B2 O6 Pb1 Sr1 (space group R3m)
functional: ML-r2SCAN
bulk modulus: 108 GPa

In3 Si5 Te8 Zr8 (space group Pmmm)
functional: ML-r2SCAN
bulk modulus: 52 GPa

C4 La1 Th3 (space group Cm)
functional: ML-r2SCAN+rVV10
bulk modulus: 101 GPa

NdGe3Be2 (space group P6/mmm)
functional: ML-PBEsol
bulk modulus: 89 GPa